ML-r2SCAN predicts that orthorhombic IrRuY2Zn in Imm2 (remark: probably metallic, and in good metals electrons carry most of the heat) has a κ_min of 0.646 W m-1 K-1. ML-r2SCAN gives monoclinic Ba3Y7 in C2/m (remark: probably metallic, and in good metals electrons carry most of the heat) a κ_min of 0.310 W m-1 K-1. ML-r2SCAN+rVV10 predicts that Mg5Ga6Pd5 in I4/mcm (remark: probably metallic, and in good metals electrons carry most of the heat) has a κ_min of 0.756 W m-1 K-1. ML-r2SCAN gives hexagonal AuBLaPt3 in P6/mmm (remark: probably metallic, and in good metals electrons carry most of the heat) a κ_min of 0.649 W m-1 K-1. ML-r2SCAN gives trigonal AlCo3Ga2 in P-3m1 (remark: probably metallic, and in good metals electrons carry most of the heat) a κ_min of 1.46 W m-1 K-1. ML-r2SCAN predicts that orthorhombic Al2CCu2HgSn6 in Cmmm (remark: probably metallic, and in good metals electrons carry most of the heat) has a κ_min of 0.525 W m-1 K-1. ML-r2SCAN predicts that tetragonal ordered Hf0.5Ti0.5ZnBi2O6 in I4/m has a κ_min of 0.88 W m-1 K-1. ML-r2SCAN gives hexagonal IrMg4Pt2Ru in P-6m2 (remark: probably metallic, and in good metals electrons carry most of the heat) a κ_min of 0.85 W m-1 K-1. ML-r2SCAN gives tetragonal Ir4Rh4Sr3U in P42/mmc (remark: probably metallic, and in good metals electrons carry most of the heat) a κ_min of 0.639 W m-1 K-1. ML-r2SCAN+rVV10 predicts that monoclinic BiEuNa in P21/c has a κ_min of 0.343 W m-1 K-1. ML-r2SCAN gives Sn4Co5Zn in P4/mmm (remark: probably metallic, and in good metals electrons carry most of the heat) a κ_min of 0.89 W m-1 K-1. ML-r2SCAN predicts that monoclinic NiO5Ti2 in C2/c has a κ_min of 2.01 W m-1 K-1. ML-r2SCAN+U gives hexagonal CaCuO3 in P63/mmc (remark: probably metallic, and in good metals electrons carry most of the heat) a κ_min of 1.34 W m-1 K-1. ML-r2SCAN predicts that tetragonal Hf2Pt4Sc3 in P41212 (remark: probably metallic, and in good metals electrons carry most of the heat) has a κ_min of 0.578 W m-1 K-1. ML-r2SCAN predicts that orthorhombic Au2La5Si2 in Cmce (remark: probably metallic, and in good metals electrons carry most of the heat) has a κ_min of 0.363 W m-1 K-1. ML-r2SCAN gives ZrZnGe in P4/nmm (remark: probably metallic, and in good metals electrons carry most of the heat) a κ_min of 0.93 W m-1 K-1. ML-r2SCAN predicts that rhombohedral Au4Ba8Pd in R-3m (remark: probably metallic, and in good metals electrons carry most of the heat) has a κ_min of 0.200 W m-1 K-1. ML-r2SCAN predicts that hexagonal CdGa3Os3Si7Th4 in P63/mmc (remark: probably metallic, and in good metals electrons carry most of the heat) has a κ_min of 0.782 W m-1 K-1. ML-r2SCAN predicts that trigonal ordered Zr1.5Hf0.5BSe in P3m1 (remark: probably metallic, and in good metals electrons carry most of the heat) has a κ_min of 1.12 W m-1 K-1. ML-r2SCAN+U predicts that Ge2InRuO8 in Cmmm has a κ_min of 1.77 W m-1 K-1. ML-r2SCAN predicts that monoclinic CaHf2S6Sc3 in C2/m (remark: probably metallic, and in good metals electrons carry most of the heat) has a κ_min of 0.98 W m-1 K-1. ML-r2SCAN gives orthorhombic O2Ra in Pnma a κ_min of 0.635 W m-1 K-1. ML-r2SCAN predicts that tetragonal BaLi2Nb2O7 in I4/mmm has a κ_min of 1.49 W m-1 K-1. ML-r2SCAN gives orthorhombic Mo5Nb6Rh in Immm (remark: probably metallic, and in good metals electrons carry most of the heat) a κ_min of 1.05 W m-1 K-1.